Estimates for ideal, clean interfaces

ML-predicted r²SCAN+rVV10 run on hexagonal Ti(10-10) on top of orthorhombic Ca₂Sn(001) (remark: this method failed a lab check: work of separation) finished: work of separation = 1.91 J m-2